LiHfTiS4 (#87), Li vacancy hopping, ion charge: 2, path: the easiest
functional: ML-HSE06 on a learned potential's paths
migration energy ΔE_m: 0.67 eV

ZrNiSi4 (#123), Si_i migration, path: the easiest
functional: ML-r²SCAN on a learned potential's paths
migration energy ΔE_m: 0.70 eV

Ga2SeO6 (#136), O vacancy hopping, ion charge: -2, path: the easiest
functional: ML-HSE06 on a learned potential's paths
migration energy ΔE_m: 1.29 eV

CoTiN2 (I-42d), N migration by the vacancy mechanism, charge: -3, path: the easiest
functional: ML-r²SCAN on a learned potential's paths
migration energy ΔE_m: 1.58 eV

Cs2MgSn2Te3Ir2S4 (#16), Cs_i migration, ion charge: 2, path: the easiest
functional: ML-HSE06 on a learned potential's paths
migration energy ΔE_m: 0.36 eV

Au2B (#58), Au_i migration, path: the easiest
functional: ML-r²SCAN on a learned potential's paths
migration energy ΔE_m: 0.18 eV

Rh7Ba (#225), Rh_i migration, path: the easiest
functional: ML-r²SCAN on a learned potential's paths
migration energy ΔE_m: 0.64 eV

SnGe2N2 (#36), N vacancy hopping, ion charge: -3, path: the easiest
functional: ML-r²SCAN on a learned potential's paths
migration energy ΔE_m: 1.24 eV

Zn2CoSiS4 (#121), Zn_i migration, ion charge: 1, path: the easiest
functional: ML-r²SCAN on a learned potential's paths
migration energy ΔE_m: 0.49 eV

PbGeSe2 (#6), Pb vacancy hopping, ion charge: 2, path: the easiest
functional: ML-HSE06 on a learned potential's paths
migration energy ΔE_m: 1.22 eV

MnPt8Cu2 (C2/m), Pt migration by the vacancy mechanism, path: the easiest
functional: ML-r²SCAN on a learned potential's paths
migration energy ΔE_m: 1.48 eV

La9Gd2LuO18 (#47), La_i migration, ion charge: 3, path: the easiest
functional: ML-HSE06 on a learned potential's paths
migration energy ΔE_m: 1.49 eV

Ba2HfO4 (#55), Ba vacancy hopping, ion charge: 2, path: the easiest
functional: ML-HSE06 on a learned potential's paths
migration energy ΔE_m: 0.49 eV

CuCr3VS8 (#160), S vacancy hopping, ion charge: -2, path: the easiest
functional: ML-HSE06 on a learned potential's paths
migration energy ΔE_m: 1.01 eV

Zn3MoN4 (#31), Zn_i migration, ion charge: 2, path: the easiest
functional: ML-r²SCAN on a learned potential's paths
migration energy ΔE_m: 0.29 eV

Y5GeS4 (#87), S_i migration, path: the easiest
functional: ML-r²SCAN on a learned potential's paths
migration energy ΔE_m: 0.75 eV

germanium(IV) sulfide (GeS2) (#141), Ge vacancy hopping, ion charge: 2, path: the easiest
functional: ML-HSE06 on a learned potential's paths
migration energy ΔE_m: 0.84 eV

LaNiTeO6 (#5), La_i migration, ion charge: 2, path: the easiest
functional: ML-r²SCAN on a learned potential's paths
migration energy ΔE_m: 1.49 eV

Cu2Cd3SeS4 (#217), Cd_i migration, ion charge: 2, path: the easiest
functional: ML-r²SCAN+rVV10 on a learned potential's paths
migration energy ΔE_m: 0.31 eV

La5Si3C (#193), Si_i migration, path: the easiest
functional: ML-r²SCAN on a learned potential's paths
migration energy ΔE_m: 0.71 eV

cadmium indium telluride (CdIn2Te4) (#115), Te_i migration, path: the easiest
functional: ML-r²SCAN+rVV10 on a learned potential's paths
migration energy ΔE_m: 0.30 eV

Ca3PtAs2 (Pnma), As migration by the interstitial mechanism, path: the easiest
functional: ML-r²SCAN on a learned potential's paths
migration energy ΔE_m: 0.69 eV

V4Ir2CN (#164), N vacancy hopping, path: the easiest
functional: ML-r²SCAN on a learned potential's paths
migration energy ΔE_m: 3.48 eV

TiRu3 (#221), Ru vacancy hopping, path: the easiest
functional: ML-r²SCAN on a learned potential's paths
migration energy ΔE_m: 1.30 eV

SrTa4As4O17 (#15), Sr vacancy hopping, ion charge: 2, path: the easiest
functional: ML-HSE06 on a learned potential's paths
migration energy ΔE_m: 2.69 eV

Te6S3O20 (Pm), S migration by the vacancy mechanism, charge: 3, path: the easiest
functional: ML-HSE06 on a learned potential's paths
migration energy ΔE_m: 1.91 eV

Li2Nb3O6H (#187), Li vacancy hopping, ion charge: 2, path: the easiest
functional: ML-HSE06 on a learned potential's paths
migration energy ΔE_m: 0.76 eV

Na2Ba(NO3)4 (#14), Na vacancy hopping, ion charge: 1, path: the easiest
functional: ML-HSE06 on a learned potential's paths
migration energy ΔE_m: 0.58 eV

Ba4SrAs4 (#64), As_i migration, path: the easiest
functional: ML-r²SCAN+rVV10 on a learned potential's paths
migration energy ΔE_m: 0.67 eV

Au2Si3Bi (#2), Bi vacancy hopping, path: the easiest
functional: ML-r²SCAN on a learned potential's paths
migration energy ΔE_m: 1.26 eV

CuCoS2 (#122), Cu_i migration, ion charge: 1, path: the easiest
functional: ML-r²SCAN on a learned potential's paths
migration energy ΔE_m: 0.12 eV

Li3SbSe4 (I-42m), Li migration by the interstitial mechanism, path: the easiest
functional: ML-r²SCAN on a learned potential's paths
migration energy ΔE_m: 0.34 eV